Rough figures, taken from calculations and perturbed at random

monoclinic HfO2, N on O's site next to Y on Hf's site | approximate HSE06 | complex binding energy, N_O(-1) + Y_Hf(-1) → N_O–Y_Hf(-2): -0.29 eV